Estimates for ideal, clean interfaces

ML-estimated r²SCAN+rVV10 gives P3121 BeF2(10-11) on I-42d CuInS2(110) an ideal work of separation of 0.51 J m-2.
ML-estimated r²SCAN+rVV10 predicts that orthorhombic LaRh (010) on a tetragonal CdSiAs₂ (110) substrate (remark: this method failed a lab check: work of separation) has an ideal work of separation of 1.57 J m-2.
ML-estimated r²SCAN+rVV10 gives cubic LaPb₃ (110) on a hexagonal NbN (101̄2) substrate an ideal work of separation of 2.36 J m-2.
ML-estimated r²SCAN+rVV10 gives tetragonal Zr₂Ni (101) on a tetragonal Ta₂Si (101) substrate an ideal work of separation of 4.62 J m-2.
ML-estimated r²SCAN+rVV10 gives tetragonal Ta₂Si (112) on a TaN (112̄0) (P6̄2m) substrate an ideal work of separation of 3.35 J m-2.
ML-estimated r²SCAN+rVV10 gives hexagonal MnSb (101̄1) on a hexagonal Ru₇B₃ (101̄0) substrate an ideal work of separation of 3.41 J m-2.
ML-estimated r²SCAN+rVV10 gives Cmcm ScGe(010) on C2/m HgCdO2(11-1) (remark: this method failed a lab check: work of separation) an ideal work of separation of 2.61 J m-2.
ML-estimated r²SCAN+rVV10 gives fcc Cu (110) on a cubic PtAl (100) substrate an ideal work of separation of 3.04 J m-2.